# Learned estimates of DFT results for materials that may not exist

Formula, Space group, Case, Method, Remark, Result
XeF4(10-2)/Bi2MoO6(100) stack, -, -, ML-r2SCAN+rVV10 with HSE06 band edges, -, valence offset (film less substrate) -1.30 eV
"amorphous W–As–Se (15 at.% W, 46 at.% As and 39 at.% Se)", -, -, ML-r2SCAN+rVV10, a learned potential made the glass, Young's modulus 27.1 GPa
amorphous BiSiOx (Bi:Si = 66:34), -, -, ML-r2SCAN+rVV10, a learned potential made the glass, formation energy -1.96 eV/atom
monoclinic Y3MnTe2, "C2/m, No. 12", -, ML-r2SCAN+rVV10, -, predicted band gap 0.00 eV
AgGeTeO6, C2/c, "Ag and Te on each other's sites, charge: 0", ML-r2SCAN meta-GGA, -, energy to exchange two nearby atoms 3.16 eV
junction between Al0.6875Ga0.3125As0.6875P0.3125 and Si1−xGex (x = 0.03125) on GaAs(110), -, -, ML-HSE06+SOC, this method failed a lab check, electron barrier from the first layer into the second -0.51 eV
"amorphous Ge–As–Sb (28 at.% Ge, 60 at.% As and 12 at.% Sb)", -, -, ML-r2SCAN meta-GGA, a learned potential made the glass, static dielectric constant 22.2
(031) orthorhombic Sr2NiIrGe2 surface, "Ibam, No. 72", -, ML-RPBE, -, adsorption energy of H by RPBE -0.49 eV